Approximate values from a learned model for known or invented materials (not simulated directly):

ML-DFT (r2SCAN) run on amorphous TiAlLaOx (Ti:Al:La = 73:14:13) (remark: a learned potential made the glass) finished: DC dielectric constant = 26.4
ML-r2SCAN with HSE06 band edges run on RhBiSe in P213, #198, F replacing Se (remark: further charges may be stable) finished: (+/0) thermodynamic transition level above the valence band edge = 0.69 eV
ML-DFT (r2SCAN) run on GaZn3AgO5 in Cm, #8, (010) facet finished: surface formation energy = 1.07 J/m²
ML-r2SCAN+rVV10 run on Os(0001) in contact with WSi2(001) (remark: this method failed a lab check) finished: ideal work of separation (W_sep) = 4.83 J/m²
ML-DFT (r2SCAN) run on SiAs2 in Pa-3, (111) surface finished: workfunction = 4.84 eV
ML-r2SCAN with HSE06 band edges run on magnesium orthogermanate in Fd-3m, #227, O-site vacancy, growth conditions most conducive to defect formation (remark: further charges may be stable) finished: energy of defect formation with the Fermi level at the gap centre = 1.84 eV
ML-DFT (r2SCAN) run on SrGeSb2O6 in P-3m1, #164, (10-12) facet finished: surface formation energy = 0.40 J/m²
ML-DFT (r2SCAN) run on Sc6Mg6Ra3Ge3O22 in P-1, #2 finished: compression modulus = 114 GPa